Task: estimate the ML-HSE06 + SOC result for the Zn<sub>x</sub>Cd<sub>1−x</sub>Se (x = 0.4375)/In<sub>0.1875</sub>Al<sub>0.3125</sub>Ga<sub>0.5</sub>As interface, (001) orientation, at the in-plane lattice constant of InP (remark: this method failed a lab check).
Answer: electron barrier from the first layer into the second 0.28 eV

Q: What does ML-HSE06 + SOC give for Si0.03125Ge0.96875/In0.5Al0.25Ga0.25As0.25P0.75 on InP(001) (remark: this method failed a lab check)?
A: The electron barrier from the first layer into the second is 0.43 eV.

Task: estimate the ML-HSE06 + SOC result for the GaAs/In<sub>0.8125</sub>Al<sub>0.1875</sub>As<sub>0.875</sub>P<sub>0.125</sub> interface, (001) orientation, at the in-plane lattice constant of InP (remark: this method failed a lab check).
Answer: electron barrier from the first layer into the second -0.07 eV

Q: What does ML-HSE06 + SOC give for the Al<sub>0.5</sub>Ga<sub>0.5</sub>As<sub>0.625</sub>P<sub>0.375</sub>/In<sub>0.5</sub>Al<sub>0.3125</sub>Ga<sub>0.1875</sub>As<sub>0.8125</sub>P<sub>0.1875</sub> interface, (001) orientation, at the in-plane lattice constant of GaP<sub>0.75</sub>Sb<sub>0.25</sub> (remark: this method failed a lab check)?
A: The electron barrier from the first layer into the second is -0.18 eV.

Q: What does ML-HSE06 + SOC give for Al0.3125Ga0.6875As/AlAs on Si0.75Ge0.25(001) (remark: this method failed a lab check)?
A: The electron barrier from the first layer into the second is -0.26 eV.

Q: What does ML-HSE06 + SOC give for Hg0.0625Cd0.9375S0.25Se0.75/Hg0.1875Mg0.8125S0.4375Te0.5625 on InP(001) (remark: this method failed a lab check)?
A: The electron barrier from the first layer into the second is 0.93 eV.

Task: estimate the ML-HSE06 + SOC result for the AlAs<sub>1−x</sub>P<sub>x</sub> (x = 0.5)/Ge interface, (001) orientation, at the in-plane lattice constant of GaAs (remark: this method failed a lab check).
Answer: electron barrier from the first layer into the second 0.24 eV

Task: estimate the ML-HSE06 + SOC result for the In<sub>x</sub>Al<sub>1−x</sub>As (x = 0.8125)/GaAs<sub>1−x</sub>Sb<sub>x</sub> (x = 0.875) interface, (001) orientation, at the in-plane lattice constant of In<sub>0.875</sub>Al<sub>0.125</sub>As (remark: this method failed a lab check).
Answer: electron barrier from the first layer into the second 0.55 eV

Task: estimate the ML-HSE06 + SOC result for the GaAs<sub>1−x</sub>P<sub>x</sub> (x = 0.6875)/GaP<sub>1−x</sub>Sb<sub>x</sub> (x = 0.9375) interface, (110) orientation, at the in-plane lattice constant of In<sub>0.9375</sub>Ga<sub>0.0625</sub>P (remark: this method failed a lab check).
Answer: electron barrier from the first layer into the second 0.38 eV

Q: What does ML-HSE06 + SOC give for the Zn<sub>x</sub>Mg<sub>1−x</sub>Se (x = 0.8125)/Al<sub>x</sub>Ga<sub>1−x</sub>As (x = 0.5625) interface, (001) orientation, at the in-plane lattice constant of AlAs<sub>0.9375</sub>Sb<sub>0.0625</sub> (remark: this method failed a lab check)?
A: The electron barrier from the first layer into the second is 0.33 eV.

Task: estimate the ML-HSE06 + SOC result for the AlAs<sub>0.3125</sub>P<sub>0.5625</sub>Sb<sub>0.125</sub>/Al<sub>0.4375</sub>Ga<sub>0.5625</sub>As<sub>0.75</sub>Sb<sub>0.25</sub> interface, (001) orientation, at the in-plane lattice constant of GaAs (remark: this method failed a lab check).
Answer: electron barrier from the first layer into the second 0.48 eV

Q: What does ML-HSE06 + SOC give for the In<sub>x</sub>Al<sub>1−x</sub>As (x = 0.25)/Si<sub>0.28125</sub>Ge<sub>0.625</sub>Sn<sub>0.09375</sub> interface, (001) orientation, at the in-plane lattice constant of Ge<sub>0.9</sub>Sn<sub>0.1</sub> (remark: this method failed a lab check)?
A: The electron barrier from the first layer into the second is -0.29 eV.

Task: estimate the ML-HSE06 + SOC result for the MgS<sub>1−x</sub>Se<sub>x</sub> (x = 0.5625)/In<sub>x</sub>Ga<sub>1−x</sub>As (x = 0.5) interface, (110) orientation, at the in-plane lattice constant of InP (remark: this method failed a lab check).
Answer: electron barrier from the first layer into the second -1.00 eV

Q: What does ML-HSE06 + SOC give for In0.75Ga0.25As0.5625P0.4375/InSb on Al0.875Ga0.125As(001) (remark: this method failed a lab check)?
A: The electron barrier from the first layer into the second is 0.01 eV.

Q: What does ML-HSE06 + SOC give for the Al<sub>0.375</sub>Ga<sub>0.625</sub>As<sub>0.5625</sub>Sb<sub>0.4375</sub>/Al<sub>0.25</sub>Ga<sub>0.75</sub>As<sub>0.5625</sub>Sb<sub>0.4375</sub> interface, (001) orientation, at the in-plane lattice constant of InP (remark: this method failed a lab check)?
A: The electron barrier from the first layer into the second is -0.12 eV.

Q: What does ML-HSE06 + SOC give for GaSb/In0.625Al0.375As0.75Sb0.25 on In0.125Al0.875Sb(001) (remark: this method failed a lab check)?
A: The electron barrier from the first layer into the second is -0.29 eV.